2L-NaCl(H2O)2 was studied in ML-r2SCAN+rVV10 (remark: this method failed a lab check), where its interlayer separation energy equals 0.443 J/m^2. Within ML-r2SCAN+rVV10, 2L-TaRuSe4 (remark: this method failed a lab check) is found to have an interlayer separation energy of 0.360 J/m^2.